Calculated results with some random noise added

* wurtzite GaN (P63mc), S on N's site next to interstitial H: approximate DFT-HSE06 pair binding energy (positive = bound) for neutral defects 1.34 eV
* baddeleyite-type hafnium dioxide, pair made of a S atom occupying an O lattice site and a Ta atom occupying a Hf lattice site (SO–TaHf): approximate DFT-HSE06 (remark: a level of S_O–Ta_Hf may be missing) charge-state transition level (1-/0) referenced to the VBM 5.22 eV
* beta-gallia (No. 12), pair made of an In atom occupying a Ga lattice site and a Zn atom occupying a Ga lattice site (InGa–ZnGa): approximate DFT-HSE06 pair binding energy (positive = bound) for In_{Ga}^{0} + Zn_{Ga}^{1-} → (In_{Ga}–Zn_{Ga})^{1-} -0.26 eV
* monoclinic zirconium oxide (No. 14), pair made of an Al atom occupying a Zr lattice site and a Mg atom occupying a Zr lattice site (AlZr–MgZr): approximate DFT-HSE06 (remark: the host may rearrange around Al_Zr–Mg_Zr(+1); the host may rearrange around Al_Zr–Mg_Zr(0)) charge-state transition level (0/1+) under the CBM 4.27 eV
* alpha-aluminium oxide, pair made of a Mg atom occupying an Al lattice site and a Zn atom occupying an Al lattice site (MgAl–ZnAl): approximate DFT-HSE06 pair binding energy (positive = bound) for n-type limit, EF = Ec -0.46 eV
* aluminium nitride, H diffusing interstitially, -1 charge state: approximate DFT-r2SCAN [0 0 1] migration barrier 1.54 eV
* germanium oxide (No. 152), Ti diffusing interstitially, α-quartz, +4 charge state: approximate DFT-r2SCAN [0 0 1] migration barrier 1.01 eV
* carborundum (No. 216), Ga diffusing interstitially, 3C, +3 charge state: approximate DFT-r2SCAN energy barrier for three-dimensional migration 2.18 eV
* rhombohedral perovskite lanthanum aluminum oxide, pair made of a Mg atom occupying an Al lattice site and a Sr atom occupying a La lattice site (MgAl–SrLa): approximate DFT-HSE06 (remark: the host may rearrange around Mg_Al–Sr_La(+2)) pair binding energy (positive = bound) for Mg_{Al}^{2+} + Sr_{La}^{0} → (Mg_{Al}–Sr_{La})^{2+} 0.32 eV
* elemental silicon, pair made of Sb on a lattice site and the H interstitial (Sb_{Si}–H_{i}): approximate DFT-HSE06 pair binding energy (positive = bound) for EF = Ev + Eg/2 0.53 eV
* ordered Hf0.5Zr0.5O2 (No. 7), C diffusing interstitially, ordered ferroelectric, +4 charge state: approximate DFT-r2SCAN [1 0 0] migration barrier 1.12 eV
* gallium(III) antimonide, S diffusing interstitially, neutral: approximate DFT-r2SCAN (remark: The final single points moved r2SCAN's barrier by -0.23 eV, so it depends on the k-points, or on which electronic state a run finds) energy barrier for three-dimensional migration 0.6 eV